# Estimates from a network trained on simulations for materials that may not exist (not first-principles results)

ML-HSE06 run on Ba2B4Se13 in P2_1/c, oxygen-on-selenium substitution (remark: further charges may be stable) finished: (0/−) level relative to the valence band maximum = 1.7 eV
ML-HSE06 run on InB7As8 in F-43m, copper-on-boron substitution (remark: further charges may be stable) finished: (0/−) level relative to the valence band maximum = 0.3 eV
ML-HSE06 run on Li2BeSnS4 in I-4, vanadium-on-tin substitution (remark: further charges may be stable) finished: (0/−) level relative to the valence band maximum = 1.7 eV
ML-r²SCAN with HSE06 band edges run on SrSbO2Cl in Cmcm, oxygen-site vacancy (remark: further charges may be stable) finished: (0/−) level relative to the valence band maximum = 3.6 eV
ML-r²SCAN with HSE06 band edges run on YCuTeS in P2_1/c, interstitial hydrogen (remark: further charges may be stable) finished: (0/−) level relative to the valence band maximum = 0.5 eV
ML-DD-RSH-CAM run on BiSbO4 in C2/c, tin-on-bismuth substitution (remark: further charges may be stable) finished: (0/−) level relative to the valence band maximum = 3.0 eV
ML-DD-RSH-CAM run on Cu2CdSiTe4 in I-42m, lithium-on-cadmium substitution (remark: further charges may be stable) finished: (0/−) level relative to the valence band maximum = 0.0 eV
ML-r²SCAN+rVV10 with HSE06 band edges run on Sr2Ge2Se5 in P2_1/c, arsenic-on-selenium substitution (remark: further charges may be stable) finished: (0/−) level relative to the valence band maximum = 1.0 eV
ML-r²SCAN with HSE06 band edges run on HfV2O7 in Pa-3, silicon-on-vanadium substitution (remark: further charges may be stable) finished: (0/−) level relative to the valence band maximum = 1.3 eV
ML-r²SCAN with HSE06 band edges run on ScAlO3 in Pnma, nitrogen-on-oxygen substitution (remark: further charges may be stable) finished: (0/−) level relative to the valence band maximum = 2.2 eV
ML-r²SCAN with HSE06 band edges run on BaScF5 in Immm, potassium-on-barium substitution (remark: further charges may be stable) finished: (0/−) level relative to the valence band maximum = 2.2 eV
ML-HSE06 run on K2In2As3 in P21/c, Ga on As's site (remark: further charges may be stable) finished: (0/−) level relative to the valence band maximum = 0.5 eV
ML-HSE06 run on PbTa2O6 in C2/c, lead on the tantalum site (remark: further charges may be stable) finished: (0/−) level relative to the valence band maximum = 0.6 eV
ML-r²SCAN+rVV10 with HSE06 band edges run on Zn2OTe in P6_3/m, nitrogen-on-oxygen substitution (remark: further charges may be stable) finished: (0/−) level relative to the valence band maximum = 0.1 eV
ML-r²SCAN with HSE06 band edges run on MgP2O6 in C2/c, nitrogen-on-oxygen substitution (remark: further charges may be stable) finished: (0/−) level relative to the valence band maximum = 2.6 eV
ML-DD-RSH-CAM run on Y2(SeO3)2(SeO4) in P2_1/c, chlorine-on-oxygen substitution (remark: further charges may be stable) finished: (0/−) level relative to the valence band maximum = 4.5 eV